* ZnH2 (Pbcn): ML-r2SCAN + SOC spin-splitting coefficient αVB 0.000 eV Å